# Approximate values from a learned model (not simulated directly)

ML-HSE06 with spin-orbit coupling where it matters, averaged at 300 K, over all directions gives Y₄Sc₂Te₆Se₂S in No. 1 (carriers: holes) a direction-averaged hole mass from HSE06 of 0.37 m0.